Task: estimate the ML-r2SCAN+rVV10 result for In3S2Se2 (space group C2/m, No. 12).
Answer: bulk modulus (K) 48 GPa